Provenance: each value below was estimated by a machine-learned model emulating the named method, and none was calculated or measured. Some random noise has been added.

If you need the pair binding energy for neutral pair from neutral constituents (> 0 is attractive) for the Niᵢ–Zn_Ge pair in zinc blende Si₀.₅Ge₀.₅ (an ordered alloy), surrogate HSE06 gives 1.7 eV.
Our surrogate r²SCAN estimate of the work of separation after relaxation for Pb(111) bonded to Sr-terminated SrVO3(001) with a sheet density of 1.0e15 boron atoms per cm² in between (remark: not checked against measurements) is 0.7 J/m2.
Evaluating the interfacial work of separation for the Pd(111)-on-C-terminated WC(0001) interface carrying chlorine at a dose of 6.8e14 cm^-2 (remark: this method has passed no lab check, and failed one on pairs that react) with surrogate r2SCAN+rVV10 gives 1.2 J/m2.
Note that the surrogate r²SCAN interfacial work of separation (both surfaces relaxed, impurity retained by the one that binds it more strongly) for Ru(0001) bonded to MgO(110) with fluorine at a dose of 7.2e14 cm^-2 in between (remark: not checked against measurements) is 1.8 J/m2.
Here the complex binding energy (isolated defects minus complex) for neutral pair from neutral constituents for a vacancy of O next to interstitial Ru in α-Al2O3 (R-3c) is given by surrogate HSE06 as 4.3 eV.
Using surrogate r²SCAN, we find that the solute segregation energy (energy with the dopant at its preferred interface site less that with it in the semiconductor) for one ruthenium atom in an interstitial position sitting between the Ca5Ge3 film and the SiGe(001) surface (remark: an idealized interface) is -0.76 eV.
Result for the vacancy-Hf pair (v<sub>Si</sub>–Hf<sub>i</sub>) in zinc-blende SiGe (ordered alloy), surrogate HSE06 level, binding energy (positive means attraction) for neutral pair from neutral constituents: about 2.8 eV.
As for Au on Si(110) with a single platinum interstitial at the interface (remark: an idealized interface), the dopant segregation energy with surrogate r²SCAN comes out at -1.5 eV.
Note on a defect pair of substitutional silver and substitutional chlorine in diamond cubic Si (Fd-3m, no. 227): binding energy (positive if they attract) (between neutral defects) with surrogate HSE06 is 2.36 eV.
Checked the surrogate r²SCAN best-site segregation energy for the PtIn2/Si(111) heterointerface hosting the hydrogen interstitial (remark: an idealized interface) and got -0.9 eV.
Q: What is the surrogate HSE06 E_bind (positive means attraction) for neutral pair from neutral constituents for the (Wᵢ–Vac_O) defect complex in antiferrodistortive SrTiO₃? A: 1.2 eV.
We report the surrogate r2SCAN+rVV10 separation energy per unit area (after relaxation, impurity kept on the side that minimizes the energy) for the interface between K(110) and WSi2(001) containing hydrogen at a coverage of 1.33 ML (remark: this method has passed no lab check, and failed one on pairs that react) as 1.4 J/m2.
Note on a pair made of a rhenium atom occupying a hafnium lattice site and niobium in an interstitial position in HfO2 (hafnia) (Pca21): E_bind (positive if bound) for neutral pair from neutral constituents with surrogate HSE06 is 6.13 eV.
For the sodium interstitial at the junction of TiAl (L10) and Si(110) (remark: an idealized interface), surrogate r²SCAN gives the interface segregation energy (referenced to the dopant inside the semiconductor, negative if the best interface site attracts it) as -2.8 eV.
